Estimated by a model fitted to DFT

surrogate DFT-HSE06 predicts that a Mg-for-Si substitution complexed with a B-for-Si substitution in 4H-SiC (P6$_{3}$mc) (remark: shallow levels aren't counted) has a (0/-) level relative to the valence band maximum of 0.7 eV.
surrogate DFT-HSE06 gives a Ti-for-Ga substitution complexed with a K-for-Ga substitution in GaN an association energy (isolated defects minus complex) for (K$_{\mathrm{Ga}}$-Ti$_{\mathrm{Ga}}$)[-] formed from K$_{\mathrm{Ga}}$[2-] + Ti$_{\mathrm{Ga}}$[+] of 1.26 eV.